Machine-learning estimates, not calculations

Q: What does surrogate r2SCAN+rVV10 give for Ni$_2$Si(210) covered by Ni(111) (remark: this method has passed no lab check, and failed one on pairs that react)?
A: The work of separation is 4.5 J/m².

Q: What does surrogate r2SCAN+rVV10 give for HfMo$_2$(100) with a Pt(111) overlayer?
A: The work of separation is 5.8 J/m².

Task: estimate the surrogate r2SCAN+rVV10 result for Ho(0001) with a Ti$_5$Si$_3$(0001) overlayer.
Answer: work of separation 3.1 J/m²

Q: What does surrogate r2SCAN+rVV10 give for PdS(110) with a Mo(110) overlayer (remark: this method failed a lab check: work of separation)?
A: The work of separation is 2.7 J/m².

Q: What does surrogate r2SCAN+rVV10 give for LaPb$_3$(111) with a tetragonal MoO$_2$(001) overlayer?
A: The work of separation is 1.4 J/m².

Task: estimate the surrogate r2SCAN+rVV10 result for MoP$_2$(010) with a HfC(100) overlayer.
Answer: work of separation 1.8 J/m²

Task: estimate the surrogate r2SCAN+rVV10 result for Ti$_3$Al(10$\bar{1}$0) with a Pd$_3$S(111) overlayer.
Answer: work of separation 4.2 J/m²

Task: estimate the surrogate r2SCAN+rVV10 result for LuNiSb(110) with a Sr$_2$GeSe$_4$(100) overlayer.
Answer: work of separation 1.5 J/m²

Q: What does surrogate r2SCAN+rVV10 give for NbRh$_3$(111) with an Ir(100) overlayer?
A: The work of separation is 5.6 J/m².

Q: What does surrogate r2SCAN+rVV10 give for HfSiS(001) with a hexagonal Co(0001) overlayer?
A: The work of separation is 1.7 J/m².

Q: What does surrogate r2SCAN+rVV10 give for Bi$_2$O$_2$Se(112) with a SrCu$_2$O$_2$(100) overlayer?
A: The work of separation is 1 J/m².

Q: What does surrogate r2SCAN+rVV10 give for La$_2$SiO$_5$(100) with an YScO$_3$(100) overlayer?
A: The work of separation is 1.9 J/m².

Q: What does surrogate r2SCAN+rVV10 give for AgScSe$_2$(10$\bar{1}$0) with a Ti(0001) overlayer (remark: this method failed a lab check: work of separation)?
A: The work of separation is 2.7 J/m².

Task: estimate the surrogate r2SCAN+rVV10 result for Im-3m Na(100) on Fm-3m Al(110).
Answer: work of separation 1 J/m²

Q: What does surrogate r2SCAN+rVV10 give for ZnO(10$\bar{1}$0) with a FeSn(20$\bar{2}$1) overlayer (remark: this method failed a lab check: work of separation)?
A: The work of separation is 1.1 J/m².

Task: estimate the surrogate r2SCAN+rVV10 result for Pm-3m YMg(111) on Cmce CoGe2(110).
Answer: work of separation 2.9 J/m²

Q: What does surrogate r2SCAN+rVV10 give for LaCuOSe(100) with a V$_8$N(100) overlayer (remark: this method failed a lab check: work of separation)?
A: The work of separation is 2.5 J/m².

Task: estimate the surrogate r2SCAN+rVV10 result for MgB$_9$N(01$\bar{1}$5) with a TiH$_2$(101) overlayer (remark: this method failed a lab check: work of separation).
Answer: work of separation 2.5 J/m²

Q: What does surrogate r2SCAN+rVV10 give for Fm-3m LaSe(100) on Fm-3m Ca(100)?
A: The work of separation is 0.7 J/m².

Task: estimate the surrogate r2SCAN+rVV10 result for DyNiSb(110) with a Hf(0001) overlayer (remark: this method failed a lab check: work of separation).
Answer: work of separation 3 J/m²

Q: What does surrogate r2SCAN+rVV10 give for hexagonal CdS(10$\bar{1}$0) with a BPO$_4$(100) overlayer?
A: The work of separation is 0.5 J/m².

Q: What does surrogate r2SCAN+rVV10 give for Sc$_2$Si$_2$O$_7$(010) with a MgH$_2$(110) overlayer?
A: The work of separation is 1.3 J/m².

Q: What does surrogate r2SCAN+rVV10 give for Pd$_4$S(100) with a VRh$_3$(110) overlayer?
A: The work of separation is 4.3 J/m².

Q: What does surrogate r2SCAN+rVV10 give for Fm-3m La(111) on Pna21 MgSiN2(100) (remark: this method failed a lab check: work of separation)?
A: The work of separation is 2.3 J/m².